| Crystal | Symmetry | Method | Result |
|---|---|---|---|
| BaCu4F12 | Im-3m | ML-r²SCAN | plasma frequency 2.76 eV |
| Au4Cu3Pd | P4/mmm | ML-r²SCAN | plasma frequency 7.08 eV |
| tetragonal intermetallic HfIrFe5 | P4/mmm, #123 | ML-r²SCAN | plasma frequency 4.05 eV |
| AgSb2S4 | C2/m | ML-r²SCAN | plasma frequency 2.44 eV |
| monoclinic hafnium erbium nitride Hf2ErN2 | C2/m, #12 | ML-r²SCAN | plasma frequency 3.36 eV |
| orthorhombic lanthanum nickel iridium germanide La2NiIrGe4 | Amm2, #38 | ML-r²SCAN | plasma frequency 4.07 eV |
| AcNi2Pt2 | Fddd | ML-r²SCAN, from the Fermi surface | mean plasma frequency 2.76 eV |
| rhombohedral intermetallic Mg2HfZn9 | R-3m, #166 | ML-r²SCAN | plasma frequency 4.40 eV |
| tetragonal titanium iron antimonide Ti10FeSb5 | I422, #97 | ML-r²SCAN | plasma frequency 1.96 eV |
| tetragonal intermetallic Ti5Al5Pd8Au2 | P4/mmm, #123 | ML-r²SCAN | plasma frequency 3.78 eV |
| orthorhombic intermetallic TbIrIn3Pd | Pmma, #51 | ML-r²SCAN | plasma frequency 3.86 eV |
| tetragonal intermetallic YSc2Pd9 | P4/mmm, #123 | ML-r²SCAN | plasma frequency 4.18 eV |
| orthorhombic intermetallic Y5Ga2Cs2 | Cmce, #64 | ML-r²SCAN | plasma frequency 1.26 eV |
| tetragonal gold platinum nitride Au3PtN | P4/m, #83 | ML-r²SCAN | plasma frequency 3.70 eV |
| orthorhombic rhodium platinum phosphide RhPt3P2 | Ibam, #72 | ML-r²SCAN | plasma frequency 3.85 eV |
| cubic intermetallic Tb3Ga | Pm-3m, #221 | ML-r²SCAN | plasma frequency 3.56 eV |
| hexagonal scandium palladium telluride Sc6PdTe2 | P-62m, #189 | ML-r²SCAN | plasma frequency 2.26 eV |
| trigonal Ca2Np2TeS | P-31m, #162 | ML-r²SCAN, from the Fermi surface | mean plasma frequency 1.35 eV |
| tetragonal intermetallic Ti2PtAu | P4/mmm, #123 | ML-r²SCAN | plasma frequency 5.20 eV |
| orthorhombic intermetallic BaSrHgSn | Amm2, #38 | ML-r²SCAN | plasma frequency 1.29 eV |
| orthorhombic intermetallic La2Pt5Ga3 | Ibam, #72 | ML-r²SCAN | plasma frequency 2.78 eV |
| tetragonal intermetallic YPtIn6 | P4/mmm, #123 | ML-r²SCAN | plasma frequency 4.45 eV |
| tetragonal intermetallic PtNi12Al3 | P4/mmm, #123 | ML-r²SCAN | plasma frequency 3.65 eV |
| trigonal LaSb2S3 | P-3m1, #164 | ML-r²SCAN | plasma frequency 2.60 eV |